| crystal | theory | remark | effective work function [eV] |
|---|---|---|---|
| Al2O3/largely disordered CuHf interface | ML-r²SCAN | a learned potential made the glass; this method failed a lab check | 3.67 |